Estimated by a model fitted to DFT

compound; symmetry; system; functional; remark; result
ferroelectric orthorhombic HfO₂; -; nitrogen-hydrogen pair (Nᵢ–Hᵢ); ML-HSE06; shallow levels aren't counted; (0/-2) transition level above the valence band 4.28 eV
4H-SiC; P63mc; vanadium (V, which isn't a vacancy) on C's site next to interstitial Fe; ML-predicted HSE06; shallow levels aren't counted; (+2/+1) double donor level above the valence band 1.04 eV
alpha-Al₂O₃; -; nitrogen-zirconium pair (Nᵢ–Zr_{Al}); estimated HSE06; shallow levels aren't counted; (+2/+1) double donor level above the valence band 2.15 eV
α-quartz SiO₂; P3₂21; nitrogen-hafnium pair (Nᵢ–Hf_{Si}); ML-HSE06; shallow levels aren't counted; acceptor ionization energy (0/-1) 3.76 eV